Formula & Space group & System & Method & Remark & Result \\
\hline
ordered MgTa$_{0.5}$Nb$_{1.5}$Sr$_{3}$ & C2/m & - & ML-r2SCAN & - & plasma frequency 2.06 eV \\
CZTS (Cu$_{2}$ZnSnS$_{4}$) & P-1 & - & ML-HSE06 & - & estimated band gap 1.18 eV \\
GaAs$_{0.625}$P$_{0.375}$–In$_{0.3125}$Al$_{0.5}$Ga$_{0.1875}$P heterointerface, coherently strained to (001)-oriented AlP$_{0.75}$Sb$_{0.25}$ & - & - & ML-HSE06 + spin-orbit coupling & this method failed a lab check & electron barrier from the first layer into the second -0.16 eV \\
Nd$_{5}$CTe$_{4}$(10-3) slab & P2$_{1}$/m & - & ML-r2SCAN & - & surface energy 0.52 J/m² \\
Pr$_{2}$Cd$_{3}$In$_{4}$Sb$_{4}$As$_{2}$ & P-4m2 & - & ML-r2SCAN+rVV10 & - & shear modulus 25.4 GPa \\
ordered Mg$_{3.75}$Zn$_{1.25}$Ag$_{2}$Sb$_{4}$ & I-42m & - & ML-HSE06 with spin-orbit coupling where it matters, averaged at 300 K, over all directions & - & mean hole mass in HSE06 0.259 mₑ \\
CaSnO3/Ba0.5Ca0.5SnO3 on BiAl0.75Ga0.25O3(001) & - & - & an ML model of a dielectric-dependent hybrid + spin-orbit coupling & this method failed a lab check & hole barrier from the first layer into the second -0.04 eV \\
Hf4Zr3In & Immm & - & ML-r2SCAN & - & formation energy -0.05 eV per atom \\
melt-quenched amorphous Si$_{0.18}$As$_{0.11}$S$_{0.71}$ & - & - & ML-r2SCAN+D3 & a learned potential made the glass & estimated gap without tail states 2.62 eV \\
H28C23S3N8O11 & Pmm2 & - & ML-r2SCAN+rVV10 & - & mean electron effective mass 7.8 electron masses \\
Na$_{4}$BeSi$_{2}$Se$_{6}$ & C2 & - & ML-r2SCAN & without LO-TO splitting & highest zone-center phonon frequency 585 cm⁻¹ \\
V$_{2}$CdC & P6$_{3}$/mmc & - & ML-r2SCAN & - & resistivity at 300 K 40.6 μΩ cm \\
AuFeF6 & R-3 & - & ML-r2SCAN+U and HSE06 & - & static dielectric constant 7.7 \\
Cu3CSb & Pm-3m & (110) surface & ML-r2SCAN+rVV10 & - & surface energy 0.92 J/m² \\
a-Al$_{0.8}$Si$_{0.2}$O$_{1.16}$N$_{0.29}$ on a 4H-SiC substrate & - & - & ML-r2SCAN with hybrid band edges & a learned potential made the glass; this method failed a lab check & electron barrier 1.06 eV \\
crystalline HfNbN2 on amorphous ZrO2 & - & - & ML-r2SCAN & a learned potential made the glass; this method failed a lab check & effective work function 3.82 eV \\